Machine-learning estimates, not calculations

L12 VRh<sub>3</sub>(110) on top of cubic TiNiSn(110) by ML-predicted r2SCAN+rVV10 (remark: this method failed a lab check: work of separation) → work of separation 4.05 J/m²
tetragonal TaO<sub>2</sub>(110) on top of tetragonal TlAlF<sub>4</sub>(001) by ML-predicted r2SCAN+rVV10 (remark: this method failed a lab check: work of separation) → work of separation 0.32 J/m²
rutile-type RuO<sub>2</sub>(100) on top of cubic CdF<sub>2</sub>(110) by ML-predicted r2SCAN+rVV10 (remark: this method failed a lab check: work of separation) → work of separation 1.09 J/m²
tetragonal BaSrTi<sub>2</sub>O<sub>6</sub>(110) [perovskite (100)] on top of tetragonal AlInP<sub>2</sub>(112) [zincblende (110)] by ML-predicted r2SCAN+rVV10 → work of separation 0.97 J/m²
R-3m Ti8C5(01-12) on Pa-3 ZnSe2(100) by ML-predicted r2SCAN+rVV10 (remark: this method failed a lab check: work of separation) → work of separation 3.37 J/m²
hexagonal Ru(10-10) on top of L12 ScRh<sub>3</sub>(100) by ML-predicted r2SCAN+rVV10 → work of separation 5.37 J/m²
trigonal Ag<sub>2</sub>F(10-10) on top of orthorhombic SrSn(010) by ML-predicted r2SCAN+rVV10 → work of separation 2.01 J/m²
cubic MgPd(100) on top of face-centered cubic Rh(110) by ML-predicted r2SCAN+rVV10 → work of separation 3.43 J/m²
Fm-3m ThN(100) on P4/mbm Hf3Ge2(110) by ML-predicted r2SCAN+rVV10 → work of separation 2.47 J/m²
hexagonal Hf<sub>5</sub>Si<sub>3</sub>(10-10) on top of cubic ZrOS(110) by ML-predicted r2SCAN+rVV10 (remark: this method failed a lab check: work of separation) → work of separation 2.61 J/m²
Fddd TiSi2(010) on Pm-3m HoRh(111) by ML-predicted r2SCAN+rVV10 → work of separation 3.98 J/m²
orthorhombic FeAl<sub>6</sub>(111) on top of tetragonal Ti<sub>4</sub>O<sub>5</sub>(101) by ML-predicted r2SCAN+rVV10 → work of separation 2.9 J/m²
hexagonal Hf<sub>5</sub>Ge<sub>3</sub>(10-10) on top of cubic GaAs(100) by ML-predicted r2SCAN+rVV10 (remark: this method failed a lab check: work of separation) → work of separation 2.79 J/m²
wolframite-type ZnWO<sub>4</sub>(110) on top of cubic GaAs(110) by ML-predicted r2SCAN+rVV10 → work of separation 0.68 J/m²
Fe2P-type Pd<sub>2</sub>Si(0001) on top of cubic CoSi(111) by ML-predicted r2SCAN+rVV10 → work of separation 4.36 J/m²
hexagonal Hf<sub>2</sub>S(10-12) on top of Co2Si-type Ni<sub>2</sub>Ge(100) by ML-predicted r2SCAN+rVV10 → work of separation 3.7 J/m²
Fm-3m Ag(100) on P63/mmc InSe(0001) by ML-predicted r2SCAN+rVV10 (remark: this method failed a lab check: work of separation) → work of separation 0.61 J/m²
R-3m NaHF2(11-20) on I222 Ag2BaSnSe4(001) by ML-predicted r2SCAN+rVV10 → work of separation 0.32 J/m²
Pd(001)/TaC(001) (rock salt type) interface by ML-predicted r2SCAN+rVV10 (remark: this method has passed no lab check, and failed one on pairs that react) → work of separation 3.32 J/m²
tetragonal PbTiO<sub>3</sub>(210) on top of cubic GeTe(110) by ML-predicted r2SCAN+rVV10 → work of separation 0.77 J/m²
B3 BeTe(110) on top of tetragonal ZnGeAs<sub>2</sub>(101) by ML-predicted r2SCAN+rVV10 → work of separation 0.58 J/m²
Fe2P-type Pd<sub>2</sub>Si(10-10) on top of rhombohedral SrZrN<sub>2</sub>(10-14) by ML-predicted r2SCAN+rVV10 (remark: this method failed a lab check: work of separation) → work of separation 2.25 J/m²
Al(111) on NbC(001) (rock salt structure) by ML-predicted r2SCAN+rVV10 (remark: this method has passed no lab check, and failed one on pairs that react) → work of separation 1.75 J/m²
I41/amd ScVO4(110) on P2/c NiWO4(120) by ML-predicted r2SCAN+rVV10 → work of separation 1.21 J/m²
cubic TiIr<sub>3</sub>(110) on top of tetragonal BaAu<sub>2</sub>O<sub>4</sub>(112) by ML-predicted r2SCAN+rVV10 (remark: this method failed a lab check: work of separation) → work of separation 4.35 J/m²
tetragonal NbAs(001) on top of rhombohedral PdCoO<sub>2</sub>(01-12) by ML-predicted r2SCAN+rVV10 → work of separation 3.81 J/m²
B2 HoHg(110) on top of cubic Ti<sub>2</sub>C(110) by ML-predicted r2SCAN+rVV10 → work of separation 3.18 J/m²
hexagonal Ti(0001) on top of zircon-type HfSiO<sub>4</sub>(100) by ML-predicted r2SCAN+rVV10 (remark: this method failed a lab check: work of separation) → work of separation 1.97 J/m²
tetragonal TaRu(101) on top of rhombohedral AgScO<sub>2</sub>(11-20) by ML-predicted r2SCAN+rVV10 (remark: this method failed a lab check: work of separation) → work of separation 2.77 J/m²
Ti(0001)/NaTaO<sub>3</sub>(010) (orthorhombic perovskite type) interface by ML-predicted r2SCAN+rVV10 (remark: this method failed a lab check: a work of adhesion's change between two substrates) → work of separation 1.43 J/m²
tetragonal Ta<sub>2</sub>Ni(110) on top of rhombohedral BiI<sub>3</sub>(0001) by ML-predicted r2SCAN+rVV10 (remark: this method failed a lab check: work of separation) → work of separation 1.54 J/m²
W(110) on Ta-ended Ta2B(001) (CuAl2 structure) by ML-predicted r2SCAN+rVV10 (remark: this method has passed no lab check, and failed one on pairs that react) → work of separation 5.88 J/m²